| Crystal | Space group | Case | Functional | Result |
|---|---|---|---|---|
| NH4Ag2Tl3Be2InAlF14 | No. 1 | - | ML-r2SCAN+rVV10 | density 5.95 g/cm³ |
| MnAgGa | No. 194 | - | ML-DFT-r2SCAN | interband ε2 (3 eV) 12.7 |
| BaMgSe2 | Cmcm | at 300 K | ML-DFT-r2SCAN | frequency below which heat is carried (90%) 157 cm-1 |
| V2B | No. 60 | - | ML-DFT-r2SCAN | mean phonon frequency 372 cm-1 |